NbCo2BO (space group Pmmn, no. 59) | ML-r2SCAN, quasi-harmonic to first order | mean linear thermal expansion coefficient at 300 K from r2SCAN 7.1 10⁻⁶/K
CaV5O10 (space group P1, no. 1) | ML-DFT-HSE06 | predicted band gap 1.35 eV
amorphous Si0.78Al0.22OxNy (N/(N+O) = 0.08) | ML-r2SCAN+rVV10 (remark: a learned potential made the glass) | density (d) 2.40 g/cm3
amorphous Ge12S63Si25 | ML-r2SCAN+D3 (remark: a learned potential made the glass) | ΔE_f -0.51 eV per atom
La6Co2Rh (space group P-31m, no. 162), (0001) slab | ML-DFT-PBEsol | work function 2.83 eV
1L-MoS2/cobalt(10-10) | ML-r2SCAN+rVV10 with HSE06 band edges (remark: this method failed a lab check) | φ_Bn 0.68 eV
Mg2MnSbO6 (space group P1) | ML-r2SCAN+U | effective mass (holes) 4.6 m₀
monolayer HfS2 on Mg(10-10) | ML-r2SCAN+rVV10 | unrelaxed work of separation W_sep 0.83 J/m²
lithium ethanethiolate (space group P2_1/c, no. 14) | ML-DFT-HSE06 | predicted band gap 4.70 eV
GdSc15O24 (space group P1) | ML-r2SCANh | predicted band gap 5.29 eV
Li2Hf3Cu3Bi5S16 (space group P-1, no. 2) | ML-DFT-r2SCAN | effective mass (holes) 1.26 m₀
KCoInBi (space group P4/nmm, no. 129), (101) slab | ML-DFT-r2SCAN | surface energy γ 0.34 J/m²
Ag3SbSe2S2 (space group C2, no. 5), H interstitial defect | an ML model of the study of a defect (r2SCAN+rVV10, against HSE06's band edges) (remark: further charges may be stable) | formation energy of the defect with the Fermi level at mid-gap, under growth conditions that favour it 1.04 eV
interface of Y0.5La0.5LuO3 with KNb0.75Ta0.25O3 grown on KNbO3(001) | an ML model of a dielectric-dependent hybrid with spin–orbit coupling (remark: this method failed a lab check) | valence band step from the second layer to the first layer 0.37 eV
La6IrP2Se3 (space group C2/m) | ML-DFT-HSE06 | predicted band gap 0.00 eV
samarium metaphosphate (space group C222_1, no. 20) | ML-HSE06 with spin-orbit coupling where it matters, over all directions | effective mass of electrons 0.55 m₀